Approximate values from a learned model (not simulated directly).

Zr(0001) deposited on spinel-type ZnGa2O4(001); ML-r2SCAN+rVV10 (remark: this method failed a lab check); contact angle: 60 deg
Bi2O24Se6V3 (space group P1); ML-r2SCAN+U; hole DOS mass mdh: 9 m_0